amorphous 68.8WO3·25.4GeO2·5.8In2O3 by ML-r2SCAN with HSE06's shift (remark: a learned potential made the glass; this method failed a lab check) -> estimated Tauc gap 4.18 eV
amorphous 56TiO2·34.1ZrO2·9.9Ta2O5 by ML-r2SCAN with HSE06's shift (remark: a learned potential made the glass; this method failed a lab check) -> estimated Tauc gap 4.21 eV
a-Sn56Te44 by ML-r2SCAN with HSE06's shift (remark: a learned potential made the glass; this method failed a lab check) -> estimated Tauc gap 0.29 eV
amorphous 54.2TeO2·28.1TiO2·13.5ZrO2·4.2Ta2O5 by ML-r2SCAN with HSE06's shift (remark: a learned potential made the glass; this method failed a lab check) -> estimated Tauc gap 3.71 eV
a-As12Sb41Te23Se24 by ML-r2SCAN with HSE06's shift (remark: a learned potential made the glass; this method failed a lab check) -> estimated Tauc gap 0.71 eV
a-Ge6Te55Se39 by ML-r2SCAN with HSE06's shift (remark: a learned potential made the glass; this method failed a lab check) -> estimated Tauc gap 0.72 eV
a-Si0.84Al0.16O0.078N1.228 by ML-r2SCAN with HSE06's shift (remark: a learned potential made the glass; this method failed a lab check) -> estimated Tauc gap 4.60 eV
a-Ga15Ge31Te54 by ML-r2SCAN with HSE06's shift (remark: a learned potential made the glass; this method failed a lab check) -> estimated Tauc gap 0.54 eV
amorphous Ti53Bi47 oxide by ML-r2SCAN with HSE06's shift (remark: a learned potential made the glass; this method failed a lab check) -> estimated Tauc gap 3.61 eV
amorphous Ta62Al31Hf7 oxide by ML-r2SCAN with HSE06's shift (remark: a learned potential made the glass; this method failed a lab check) -> estimated Tauc gap 4.82 eV
amorphous Si50Ir32Li18 oxide by ML-r2SCAN with HSE06's shift (remark: a learned potential made the glass; this method failed a lab check) -> estimated Tauc gap 4.27 eV
amorphous Ge72Mg22Si6 oxynitride with 44% N by ML-r2SCAN with HSE06's shift (remark: a learned potential made the glass; this method failed a lab check) -> estimated Tauc gap 3.52 eV
amorphous 64Ta2O5·25Al2O3·11Bi2O3 by ML-r2SCAN with HSE06's shift (remark: a learned potential made the glass; this method failed a lab check) -> estimated Tauc gap 4.60 eV
amorphous 69HfO2·31TiO2 by ML-r2SCAN with HSE06's shift (remark: a learned potential made the glass; this method failed a lab check) -> estimated Tauc gap 4.28 eV
amorphous Mg71Si18Ti8Bi3 oxide by ML-r2SCAN with HSE06's shift (remark: a learned potential made the glass; this method failed a lab check) -> estimated Tauc gap 4.52 eV
amorphous 58.7Al2O3·27HfO2·14.3SiO2 by ML-r2SCAN with HSE06's shift (remark: a learned potential made the glass; this method failed a lab check) -> estimated Tauc gap 6.01 eV